README: all listed values are machine-learned estimates of what the stated method would give and should not be cited as calculations or measurements. Some random noise has been added.

For the impurity-modified work of separation of the Au(111)-on-fluorite-type CeO2(110) interface carrying O at 2.4 atoms per nm² (remark: this method failed a lab check: a work of adhesion's change between two substrates), estimated r2SCAN+rVV10 yields 0.9 J/m2.
Using estimated r2SCAN+rVV10, we find that the work of adhesion (energy per area to part the interface into relaxed surfaces, leaving the impurity where the energy is lower) for the Pt(111)/Al2SiO5(101) (andalusite structure) junction incorporating F at a dose of 1.3e15 cm^-2 (remark: this method failed a lab check: a work of adhesion's change between two substrates) is about 0.8 J/m2.
Method: estimated r2SCAN+rVV10; property: relaxed work of separation (cost per unit area of detaching the film, with the impurity on the more favourable face); structure: the TiN(001)/CrB-type VB(111) stack with F impurities at 5.7e14 cm⁻² between the layers (remark: this method has passed no lab check, and failed one on pairs that react); value: about 1.31 J/m².
The estimated r2SCAN+rVV10 functional places the relaxed separation energy per unit area for the Ru(0001)/Ti-ended PbTiO3(100) (tetragonal perovskite structure) junction incorporating 13.8 C atoms per square nanometre (remark: this method failed a lab check: a work of adhesion's change between two substrates) at 1.6 J/m².
According to estimated r2SCAN, the relaxed work of separation (cost per unit area of detaching the film, with the impurity on the more favourable face) for TiAl(101) bonded to fluorite-type CaF2(111) with Mn at a coverage of 0.43 ML in between (remark: not checked against measurements) equals 0.79 J/m2.
Question: For Hf-ended SrHfO3(010) (orthorhombic perovskite structure) coated with Ni(111), with O at a coverage of 1/2 ML at the boundary (remark: not checked against measurements), what is the relaxed separation work in estimated r2SCAN? Answer: 0.7 J/m².
Property: relaxed film-substrate work of separation; system: a layer of Ag(001) on a substrate of polar orthorhombic hafnia-type HfO2(210) with 0.57 ML of Cl sandwiched between them (remark: not checked against measurements); estimated r2SCAN value: 0.23 J/m2.
What does estimated r2SCAN give for the work of separation after relaxation of Ag(111) on IrO2(100) (rutile structure) with 9.9 atoms/nm² of S between them (remark: not checked against measurements)? 0.3 J/m².
The estimated r2SCAN functional places the film-substrate work of separation (including relaxation, with the impurity remaining on the surface where it is more stable) for a film of Ce(001) on Ta2C(01-11) (anti-CdI2 structure) with Mn at 0.80 monolayer coverage at the interface (remark: not checked against measurements) at 3.4 J/m².
Estimated relaxed separation energy per unit area for the Ta(110)/C54-type TiSi2(010) junction incorporating 5.9e14 H atoms per square centimetre (remark: not checked against measurements) (estimated r2SCAN): about 3.6 J/m2.
At the estimated r2SCAN level, the work of separation for a layer of Bi(0001) on a substrate of BaO-ended cubic perovskite-type BaTiO3(001) with Cl at 5.4 atoms per nm² sandwiched between them (remark: not checked against measurements) is 0.73 J/m².
For the relaxed work of separation for a film of Sn(100) on zircon-type ZrSiO4(101) with 7.9e14 atoms/cm² of S at the interface (remark: not checked against measurements), the estimated r2SCAN value is 0.83 J/m2.
Evaluating the work of separation after relaxation for the Os(0001)/ε-TaN-type TaN(10-11) junction incorporating 1.8e14 P atoms per square centimetre (remark: not checked against measurements) with estimated r2SCAN gives 2.4 J/m².
The estimated r2SCAN+rVV10 functional places the interfacial work of separation (both surfaces relaxed, impurity retained by the one that binds it more strongly) for the Ca(001)/Hf-ended HfB2(0001) (aluminium diboride structure) interface with 3.2e14 atoms/cm² of S (remark: this method has passed no lab check, and failed one on pairs that react) at 1.69 J/m2.
